These calculated values have been blurred a little, so none is exact.

Density functional theory with approximate HSE06 hybrid DFT puts the metastable transition level above valence band (0/-1) for a complex of an O vacancy defect and a substitutional Al impurity at the Si site (Vac_O–Al_Si) in alpha-quartz silica at about 3.7 eV.
Approximate r2SCAN meta-GGA predicts the metastable transition level above valence band (-2/-3) for a complex of a substitutional Si impurity at the Hf site and a substitutional La impurity at the Hf site (Si_Hf–La_Hf) in monoclinic hafnium oxide (P21/c, No. 14) (remark: some electrons of La_Hf–Si_Hf(-3) may be the host's own) to be 4.5 eV.
Approximate r2SCAN meta-GGA predicts the metastable transition level above valence band (+1/0) for a complex of the N interstitial and a substitutional Si impurity at the Hf site (N_i–Si_Hf) in monoclinic hafnium oxide (P21/c, No. 14) to be about 2.1 eV.
For the metastable transition level above valence band (+1/0) of a complex of the H interstitial and a substitutional P impurity at the Si site (H_i–P_Si) in 4H-silicon carbide, approximate HSE06 hybrid DFT yields about 0.6 eV.
The metastable transition level above valence band (-1/-2) obtained with approximate HSE06 hybrid DFT for a complex of a substitutional Ga impurity at the Zr site and a substitutional C impurity at the O site (Ga_Zr–C_O) in monoclinic zirconia (P21/c, No. 14) is about 3.09 eV.
The table lists the approximate r2SCAN meta-GGA metastable transition level above valence band (0/-1) for a complex of a substitutional N impurity at the O site and a substitutional Ga impurity at the Mg site (N_O–Ga_Mg) in rock salt magnesium oxide as about 5.30 eV.
Estimated metastable transition level above valence band (+2/+1) for Si on Ga's site next to interstitial H in zinc-blende GaP (F-43m) (approximate r2SCAN meta-GGA): 0.82 eV.
The entry for Ge on Si's site next to P on Si's site in beta-Si3N4 (P63/m) (remark: Ge_Si–P_Si(-5) has rearranged away from the named sites; some electrons of Ge_Si–P_Si(-5) may be the host's own; Ge_Si–P_Si(-5) may not be converged) records the approximate HSE06 hybrid DFT metastable transition level above valence band (-4/-5) as 4.75 eV.
Evaluating the metastable transition level above valence band (+2/+1) for a complex of a substitutional P impurity at the Si site and a substitutional P impurity at the C site (P_Si–P_C) in 4H-silicon carbide with approximate r2SCAN meta-GGA gives 1.7 eV.
In the case of a substitutional Ge impurity at the La site (Ge_La) in A-lanthanum oxide, the metastable transition level above valence band (-2/-3) from approximate r2SCAN meta-GGA is 3.6 eV.
For a complex of a Zr vacancy defect and an O vacancy defect (Vac_Zr–Vac_O) in zirconium silicate (ZrSiO4) (I41/amd, No. 141), the metastable transition level above valence band (-2/-3) at the approximate r2SCAN meta-GGA level of theory is about 3.5 eV.
Within the approximate HSE06 hybrid DFT approximation, the metastable transition level above valence band (+5/+4) for a complex of a Ga vacancy defect and a substitutional S impurity at the O site (Vac_Ga–S_O) in monoclinic gallium oxide (remark: S_O–v_Ga(+5) may not be converged; S_O–v_Ga can rearrange into a lower defect) takes the value about 2.2 eV.
